Surrogate-model predictions

Q: What does estimated r²SCAN+rVV10 give for MgB2 (10-10) (P6/mmm) covered by BaNb4O6 (100) (P4/mmm)?
A: The interfacial work of separation is 3.78 J/m^2.

Q: What does estimated r²SCAN+rVV10 give for UO3 (100) (Pm-3m) covered by PtCoO2 (0001) (R-3m) (remark: this method failed a lab check: work of separation)?
A: The interfacial work of separation is 2.01 J/m^2.

Task: estimate the estimated r²SCAN+rVV10 result for Ba2ZrO4 (001) (I4/mmm) covered by AlInAs2 (100) (P-4m2) [zincblende (110)].
Answer: interfacial work of separation 0.59 J/m^2

Task: estimate the estimated r²SCAN+rVV10 result for Immm V3B4(001) on I4/mmm Sr4P2O(101) (remark: this method failed a lab check: work of separation).
Answer: interfacial work of separation 1.44 J/m^2

Task: estimate the estimated r²SCAN+rVV10 result for CaTe (100) (Fm-3m) covered by Co (10-10) (P6_3/mmc) (remark: this method failed a lab check: work of separation).
Answer: interfacial work of separation 1.17 J/m^2

Q: What does estimated r²SCAN+rVV10 give for LaSeF (10-10) (P6_3/mmc) covered by CuTe (001) (Pmmn) (remark: this method failed a lab check: work of separation)?
A: The interfacial work of separation is 0.26 J/m^2.

Q: What does estimated r²SCAN+rVV10 give for Mg (10-10) (P6_3/mmc) covered by LaMg3 (110) (Fm-3m)?
A: The interfacial work of separation is 1.5 J/m^2.

Q: What does estimated r²SCAN+rVV10 give for RbAu (110) (Pm-3m) covered by CuInSe2 (110) (I-42d)?
A: The interfacial work of separation is 0.7 J/m^2.

Q: What does estimated r²SCAN+rVV10 give for HfSe3 (001) (P2_1/m) covered by FeS2 (100) (Pa-3)?
A: The interfacial work of separation is 0.35 J/m^2.

Q: What does estimated r²SCAN+rVV10 give for the Ti-terminated Ti2AlN (0001)/Ni (111) interface (remark: this method has passed no lab check, and failed one on pairs that react)?
A: The interfacial work of separation is 5.64 J/m^2.

Q: What does estimated r²SCAN+rVV10 give for PtCoO2 (01-12) (R-3m) covered by ZrB2 (10-11) (P6/mmm)?
A: The interfacial work of separation is 3.25 J/m^2.

Task: estimate the estimated r²SCAN+rVV10 result for Cr (100) (Im-3m) covered by Ag (100) (Fm-3m).
Answer: interfacial work of separation 3.12 J/m^2

Q: What does estimated r²SCAN+rVV10 give for ZnAs (001) (Pbca) covered by K2HgO2 (110) (I4/mmm)?
A: The interfacial work of separation is 0.66 J/m^2.

Task: estimate the estimated r²SCAN+rVV10 result for GaN (110) (F-43m) covered by HfMo2 (110) (Fd-3m) (remark: this method failed a lab check: work of separation).
Answer: interfacial work of separation 3.81 J/m^2

Q: What does estimated r²SCAN+rVV10 give for PtF4 (100) (Fdd2) covered by Rh (110) (Fm-3m) (remark: this method failed a lab check: work of separation)?
A: The interfacial work of separation is 1.85 J/m^2.

Task: estimate the estimated r²SCAN+rVV10 result for Ru (10-11) (P6_3/mmc) covered by TaSi2 (0001) (P6_422).
Answer: interfacial work of separation 5.81 J/m^2

Q: What does estimated r²SCAN+rVV10 give for MgNb2O6 (100) (Pbcn) covered by Au (111) (Fm-3m) (remark: this method failed a lab check: work of separation)?
A: The interfacial work of separation is 0.73 J/m^2.

Q: What does estimated r²SCAN+rVV10 give for InGaO3 (0001) (P6_3/mmc) covered by Ta3B2 (110) (P4/mbm) (remark: this method failed a lab check: work of separation)?
A: The interfacial work of separation is 3.29 J/m^2.

Task: estimate the estimated r²SCAN+rVV10 result for FeAs2 (101) (Pnnm) covered by NbRuSb (100) (F-43m).
Answer: interfacial work of separation 2.71 J/m^2

Q: What does estimated r²SCAN+rVV10 give for KI (100) (Fm-3m) covered by LaB6 (111) (Pm-3m) (remark: this method failed a lab check: work of separation)?
A: The interfacial work of separation is 0.44 J/m^2.

Q: What does estimated r²SCAN+rVV10 give for Cmcm NiB(111) on Pm-3m NbIr3(100)?
A: The interfacial work of separation is 4.68 J/m^2.

Q: What does estimated r²SCAN+rVV10 give for P42/n Zr3Ge(100) on P4mm BaTiO3(100) (remark: this method failed a lab check: work of separation)?
A: The interfacial work of separation is 2.98 J/m^2.

Q: What does estimated r²SCAN+rVV10 give for Sb2Te3 (0001) (R-3m) covered by Cs2O (0001) (R-3m)?
A: The interfacial work of separation is 0.46 J/m^2.

Q: What does estimated r²SCAN+rVV10 give for SrAg5 (11-21) (P6/mmm) covered by Er (0001) (P6_3/mmc)?
A: The interfacial work of separation is 2.29 J/m^2.

Q: What does estimated r²SCAN+rVV10 give for Pnma PdSi(101) on P-62m CaAgP(10-10) (remark: this method failed a lab check: work of separation)?
A: The interfacial work of separation is 2.06 J/m^2.

Q: What does estimated r²SCAN+rVV10 give for GeAsSe (001) (Pnna) covered by BaSnF6 (10-10) (R-3)?
A: The interfacial work of separation is 0.23 J/m^2.

Task: estimate the estimated r²SCAN+rVV10 result for MnBi (10-10) (P6_3/mmc) covered by Ni3Sn4 (001) (C2/m).
Answer: interfacial work of separation 1.25 J/m^2

Task: estimate the estimated r²SCAN+rVV10 result for LiRhO2 (10-14) (R-3m) covered by NbGa3 (001) (I4/mmm) (remark: this method failed a lab check: work of separation).
Answer: interfacial work of separation 2.22 J/m^2

Q: What does estimated r²SCAN+rVV10 give for SrGa4O7 (001) (C2/c) covered by Pt5Se4 (001) (P2_1/c) (remark: this method failed a lab check: work of separation)?
A: The interfacial work of separation is 0.93 J/m^2.

Q: What does estimated r²SCAN+rVV10 give for the KBr (001)/Li (110) interface (remark: this method failed a lab check: a work of adhesion's change between two substrates)?
A: The interfacial work of separation is 0.27 J/m^2.

Task: estimate the estimated r²SCAN+rVV10 result for Y5Ge3 (10-10) (P6_3/mcm) covered by Cs (110) (Im-3m).
Answer: interfacial work of separation 0.69 J/m^2

Q: What does estimated r²SCAN+rVV10 give for P4/mmm PdHg(101) on F-43m InSb(110) (remark: this method failed a lab check: work of separation)?
A: The interfacial work of separation is 1.15 J/m^2.